Provenance: each value below was estimated by a machine-learned model emulating the named method, and none was calculated or measured. Some random noise has been added.

System: an interstitial titanium atom held at a vacancy with three Sb on neighbouring lattice sites in elemental silicon (Si); functional: ML-predicted HSE06 hybrid DFT; neutral-interstitial binding energy: about 1.8 eV.
The ML-predicted HSE06 hybrid DFT data give the complex binding energy (neutral pair from neutral constituents, isolated defects minus complex) for a Cu–Hf defect pair (Cuᵢ–Hfᵢ) in cubic ZnSe as about 0.4 eV.
For silver at an interstitial site located at the Si (001)/TaS2 boundary (remark: an idealized interface), the segregation energy (negative when the best interface site is more stable than a site inside the semiconductor) expected from ML-predicted r2SCAN meta-GGA is -2.34 eV.
Question: For the C_Si–Ta_i pair in elemental silicon (Si), what is the E_bind (positive means attraction) for neutral defects in ML-predicted HSE06 hybrid DFT? Answer: 0.20 eV.
ML-predicted r²SCAN+rVV10 puts the work of adhesion (energy per area to part the interface into relaxed surfaces, leaving the impurity where the energy is lower) for the Ru (0001)/PdCoO2 (01-12) stack with boron at a dose of 7.3e14 cm^-2 between the layers (remark: this method has passed no lab check, and failed one on pairs that react) at 2.7 J m⁻².
The ML-predicted HSE06 hybrid DFT functional places the binding energy (positive if they attract) (between neutral defects) for a beryllium–fluorine defect pair (Be(Ti)–F(i)) in anatase (O2Ti) at 0.58 eV.
For the Pd (111)/PtCoO2 (11-20) interface after the addition of 1.0e15 hydrogen atoms per square centimetre (remark: this method has passed no lab check, and failed one on pairs that react), we find the ML-predicted r²SCAN+rVV10 relaxed work of separation (cost per unit area of detaching the film, with the impurity on the more favourable face) to be 2.22 J m⁻².
For interstitial Al next to substitutional B on the Al site in corundum (Al2O3), the binding energy Eb (energy released on pairing) for neutral pair from neutral constituents at the ML-predicted HSE06 hybrid DFT level of theory is about 2.99 eV.
The ML-predicted HSE06 hybrid DFT data give the binding energy (positive if they attract) (between neutral defects) for Mg_W–Pt_i in 2H-Se2W as 2.08 eV.
As for Sc on Si's site next to interstitial Mn in diamond cubic Si (Fd-3m), the E_bind for neutral pair from neutral constituents (energy released on pairing) with ML-predicted HSE06 hybrid DFT comes out at about 1.96 eV.
In ML-predicted r2SCAN meta-GGA, the dopant segregation energy (best interface site relative to the semiconductor interior, negative if the interface is preferred) associated with carbon at a site normally held by Si at the junction of TaN and Si (111) (remark: an idealized interface) is -0.8 eV.
Question: For an interstitial F atom paired with Mn on a lattice site (F(i)–Mn(Si)) in Si-I, what is the binding energy (positive if they attract) (between neutral defects) in ML-predicted HSE06 hybrid DFT? Answer: 1.0 eV.
In the case of a vacancy decorated with one Sn on adjacent substitutional sites in diamond cubic Si (Fd-3m) after capturing the Mn_i defect (remark: all defects neutral), the interstitial trapping energy from ML-predicted HSE06 hybrid DFT is 2.31 eV.
The ML-predicted r2SCAN meta-GGA prediction for the segregation energy (energy change on moving the dopant from inside the semiconductor to its most stable interface site) of the Co_i defect at the junction of Os and SiGe (001) (remark: an idealized interface) is -2.6 eV.
Note that the ML-predicted r2SCAN meta-GGA interfacial segregation energy for the boron interstitial at the interface of NbGe2 (CrSi2 type) on Si (110) (remark: an idealized interface) is -3.90 eV.
Going by ML-predicted r²SCAN+rVV10, the work of separation after relaxation for Nb (110) on TiN (001) with nitrogen at a coverage of 1 ML between them (remark: this method has passed no lab check, and failed one on pairs that react) should be 1.1 J m⁻².
For the film-substrate work of separation (including relaxation, with the impurity remaining on the surface where it is more stable) of a film of Ag (111) on TiN (110) with 7.3 hydrogen atoms per square nanometre at the interface (remark: this method has passed no lab check, and failed one on pairs that react), ML-predicted r²SCAN+rVV10 yields about 1.27 J m⁻².
